Estimated by a model fitted to DFT

Task: estimate the surrogate r2SCAN result for Ta(i) in the +4 charge state in crystalline InGaZnO4, with Ga and Zn ordered in rows.
Answer: diffusion barrier 1.62 eV

Q: What does ML-HSE06 give for the Hf_Ga-Cl_i pair in wurtzite GaN?
A: The binding energy of the 0 complex is 0.99 eV.

Task: estimate the ML-predicted HSE06 result for a defect pair of a vanadium interstitial defect and a Cu interstitial defect in diamond cubic silicon in Fd3̄m, #227.
Answer: E_bind (energy released on pairing) for (Cuᵢ-vanadiumᵢ)[0] formed from Cuᵢ[0] + vanadiumᵢ[0] 0.93 eV

Q: What does estimated HSE06 give for the Cu_Hf-W_Hf pair in polar orthorhombic HfO2 in Pca21?
A: The binding energy with pair and constituents neutral is 4.77 eV.

Q: What does estimated HSE06 give for Al on Si's site next to Nb on Zr's site in ZrSiO4 in I41/amd?
A: The association energy for Al_Si(-1) + Nb_Zr(-1) → Al_Si–Nb_Zr(-2) is -0.23 eV.

Q: What does estimated HSE06 give for the Ga_Hf-Si_Zr complex in HfZrO4 in Pc (an ordered alloy)?
A: The pair binding energy for a Fermi level at the conduction band's bottom is -0.38 eV.

Task: estimate the surrogate HSE06 result for the Se_As-Ni_i pair in zinc-blende GaAs in F-43m.
Answer: binding energy with the Fermi level at mid-gap 0.04 eV

Task: estimate the estimated HSE06 result for Ga at a C site paired with interstitial H in diamond.
Answer: binding energy (positive if they attract) (between neutral defects) 3.13 eV

Task: estimate the ML-estimated HSE06 result for substitutional aluminum on the germanium sublattice next to tin on the germanium site in zinc-blende SiGe in F-43m (an ordered alloy).
Answer: binding energy (attraction positive) for Al_Ge(-1) + Sn_Ge(0) → Al_Ge–Sn_Ge(-1) 0 eV

Task: estimate the ML-predicted r2SCAN result for diffusing Pd interstitials, q = +2 in GeO2 (rutile).
Answer: hopping barrier for long-range diffusion 0.95 eV

Q: What does ML-r2SCAN give for In migration by the interstitial mechanism in LiTaO3 in R3c (rhombohedral, charge +3)?
A: The migration barrier is 2.04 eV.

Q: What does ML-estimated HSE06 give for Al substituting for Si directly beside the Al-on-Si substitution in 3C-SiC (remark: shallow levels aren't counted)?
A: The E(0/-1) − E_VBM is 0.28 eV.

Q: What does ML-estimated r2SCAN give for vacancy-mediated Br diffusion in CdTe in F-43m (zinc-blende, on Te's site, paired with a vacancy of Te, charge +1)?
A: The rate-limiting migration barrier is 1.58 eV.

Task: estimate the estimated r2SCAN result for Fe_int, q = 0 in ZnO (wurtzite).
Answer: migration barrier 0.72 eV

Q: What does ML-HSE06 give for a complex of B occupying one Si site and substitutional Mg on the Si site at nearest-neighbour separation in sinoite (Si2N2O) (remark: shallow levels aren't counted)?
A: The -2/-3 level, VBM-referenced is 3.43 eV.

Task: estimate the ML-predicted HSE06 result for the As_O-Si_Ga pair in β-Ga2O3.
Answer: defect-pair binding energy for As_O(+1) + Si_Ga(+1) → As_O–Si_Ga(+2) -0.48 eV

Q: What does ML-HSE06 give for C substituting for Al directly beside Be occupying one Al site in sapphire (Al2O3)?
A: The neutral binding energy is 4.59 eV.

Q: What does surrogate HSE06 give for a nearest-neighbor pair of interstitial oxygen and a Ni_In substitution in bixbyite In2O3 in Ia-3?
A: The Fermi-level-dependent binding energy at mid-gap is 0.87 eV.

Task: estimate the surrogate HSE06 result for a complex of one Lu atom in place of a host Mo atom and an interstitial Ni atom at nearest-neighbour separation in 2H-MoS2 in P63/mmc.
Answer: complex binding energy with E_F at the conduction band's bottom 0.17 eV

Q: What does ML-predicted HSE06 give for a Cr atom at an interstitial site beside Se substituting for O in low quartz (SiO2)?
A: The binding energy (positive if they attract) (Se_O(0) + Cr_i(+1) → Se_O–Cr_i(+1)) is 0.36 eV.

Q: What does ML-estimated HSE06 give for the 1NN complex of substitutional Te on the O site with a single Al atom replacing Zr in monoclinic ZrO2 (remark: shallow levels aren't counted)?
A: The ε(+3/+1) − E_V is 1.64 eV.

Q: What does surrogate HSE06 give for a complex of As replacing a Mg atom and Ti replacing a Mg atom in MgO in Fm-3m?
A: The binding energy (Fermi level at mid-gap) is -0.03 eV.

Q: What does estimated HSE06 give for the F_i-Fe_i pair in bulk 2H-WSe2?
A: The fixed-charge binding energy for F_i(-1) + Fe_i(+1) → F_i–Fe_i(0) is 0.49 eV.

Task: estimate the ML-HSE06 result for the V_As defect adjacent to the As monovacancy in zinc-blende AlAs in F-43m.
Answer: energy lowering upon pairing, v_As(-1) + v_As(+1) → v_As–v_As(0) 1.15 eV